{"compound": "SrHfS3 (strontium hafnium sulfide)", "space_group": "Pnma, #62", "system": "fluorine incorporated on the sulfur sublattice", "method": "ML-hybrid DFT (HSE06)", "remark": "further charges may be stable", "(1+/0) defect level above the top of the valence band [eV]": 2.3}
{"compound": "Li6AlInN4", "space_group": "Cc", "system": "N vacancy", "method": "ML-hybrid DFT (HSE06)", "remark": "further charges may be stable", "(1+/0) defect level above the top of the valence band [eV]": 3.0}